Formula  Method  Remark  Young's modulus [GPa]
a-Mg<sub>29</sub>Si<sub>5</sub>Se<sub>66</sub> (at.%)  ML-r2SCAN+rVV10  a learned potential made the glass  29.7